Machine-learning estimates for known or invented materials

Crystal	Symmetry	Case	Functional	Remark	Result
CaMnHf2Se6 (calcium manganese hafnium selenide)	I4/m, #87	-	ML-r²SCAN	-	m_h 1.54 m_0
amorphous SiO2/HfO2 with an oxide layer of 75% Ti and 25% Nb	-	-	ML-r²SCAN	a learned potential made the glass; this method failed a lab check; the HfO2 is largely crystalline	V_th shift -0.121 V
MoSe2SN2	R3m, #160	V_Mo defect	ML-HSE	further charges may be stable	E(0/-1) - E_VBM 0.71 eV
Rh7Hg3AgZn6Se	Amm2, #38	-	ML-r²SCAN	-	elastic shear modulus 41.0 GPa
Ga2ZnGeN4	P31m, #157	-	ML-r2SCAN+rVV10	-	estimated band gap 1.11 eV
Sr2Be3Zn2In6S16	Fd-3m	-	ML-r²SCAN	-	r2SCAN-BTE orientationally averaged lattice thermal conductivity at 300 K in the isotopically pure limit 1.83 W/m-K
HgSnF6 (mercury tin fluoride)	R-3, #148	-	ML-r²SCAN	-	electron effective mass m* 0.52 m_0
a-Ta0.7Ga0.3O2.2–Ga2AsP interface	-	-	ML-r2SCAN with hybrid band edges	a learned potential made the glass; this method failed a lab check	conduction band offset E_c(Ta0.7Ga0.3O2.2) − E_c(Ga2AsP) 0.92 eV
Sr2Pt7TiAs3 (strontium platinum titanium arsenide)	I-4m2, #119	-	ML-r²SCAN	-	bulk modulus 140 GPa
Al12Si30Zr58 metallic glass	-	-	ML-r²SCAN	a learned potential made the glass	density ρ 5.48 g/cm³
Al4As3S	I-42m, #121	-	ML-r²SCAN	-	ρ(300 K) 35.1 μΩ·cm
Cd2Sb2O7 (cadmium pyroantimonate)	P-1, #2	-	ML-r²SCAN	-	elastic shear modulus 54 GPa
InAs0.9375Sb0.0625/ZnS0.4375Se0.5625 heterojunction, coherently strained to (001)-oriented AlAs0.5P0.5	-	-	ML-HSE06 with spin–orbit coupling	this method failed a lab check	conduction band offset E_c(ZnS0.4375Se0.5625) − E_c(InAs0.9375Sb0.0625) 0.84 eV
Li2CSiO4	Pc, #7	-	ML-r2SCAN+U and HSE06	-	static relative permittivity 5.23
CoAl(110) on LaOCl(001) (matlockite structure)	-	-	ML-r2SCAN+rVV10 with HSE06 band edges	-	n-SBH 1.97 eV
Sr3N2	R-3m	(01-18) surface	ML-RPBE	-	adsorption energy of atomic oxygen at the GGA-RPBE level -0.74 eV